Surrogate-model predictions

## 4H-SiC, C-site Bi with an adjacent C vacancy with charge +2
estimated r2SCAN results
migration enthalpy: 6.04 eV

## monoclinic HfO2 in P21/c, B substituting for Hf paired with interstitial N
ML-estimated HSE06 results
remark: shallow levels aren't counted
ε(+4/+2) referenced to the valence band edge: 0.6 eV

## Hf0.5Zr0.5O2 in hafnia's polar orthorhombic form, with Hf and Zr in alternate (001) planes, complex of substitutional tellurium on the oxygen sublattice and yttrium replacing a hafnium atom
ML-estimated HSE06 results
binding energy (positive if they attract) (Te_O(-2) + Y_Hf(-1) → Te_O–Y_Hf(-3)): 0.12 eV

## alpha-Al2O3, nearest-neighbour configuration of a single Be atom replacing Al and Te at a site normally held by O
estimated HSE06 results
remark: shallow levels aren't counted
thermodynamic charge transition level (+5/+3) from the valence band: 0.33 eV

## diamond cubic Si in Fd-3m, Ga on Si's site next to interstitial vanadium (V, which isn't a vacancy)
ML-DFT-HSE06 results
binding energy of the complex (Ga$_{Si}$′ + vanadium$_{i}^{••}$ -> (Ga$_{Si}$–vanadium$_{i}$)$^{•}$, > 0 is attractive): 1.1 eV

## wurtzite AlN, Ni substituting for Al paired with an extra, interstitial Mn atom
ML-estimated HSE06 results
energy released by the reaction Ni_Al(-1) + Mn_i(+2) → Ni_Al–Mn_i(+1): 2 eV

## alpha-quartz SiO2 in P3221, nearest-neighbor pair of S replacing an O atom and Hf in place of one Si atom
ML-estimated HSE06 results
remark: shallow levels aren't counted
E(0/-2) − E_VBM: 7.26 eV

## C in Fd-3m, interstitial Cr paired with a F atom at an interstitial site
ML-HSE06 results
pair binding energy at total charge 0: 1.96 eV

## ZnS in F-43m, migration of interstitial lithium, zinc-blende, charge +1
ML-predicted r2SCAN results
diffusion barrier: 0.58 eV

## wurtzite GaN in P63mc, substitutional tantalum on the gallium sublattice next to a V_Ga vacancy
ML-estimated HSE06 results
charge-conserving binding energy for Ta_Ga(+2) + v_Ga(-3) → Ta_Ga–v_Ga(-1): 3.41 eV

## bulk hexagonal BN, complex of a C_N substitution and Re on the B site
ML-HSE06 results
charge-conserving binding energy for C_N(0) + Re_B(+1) → C_N–Re_B(+1): 3.16 eV

## α-Ge, hydrogen interstitial beside iodine on the germanium site
estimated HSE06 results
energy gain upon I_Ge(+1) + H_i(-1) → I_Ge–H_i(0): 1.26 eV